# Values estimated by a neural network for possibly hypothetical materials (not calculations)

[ML-r²SCAN+rVV10 with HSE06 band edges] HgIn(11-20) (R-3m) contact on BiOCl(001) (P4/nmm) (remark: this method failed a lab check): barrier height ΦBn = -0.39 eV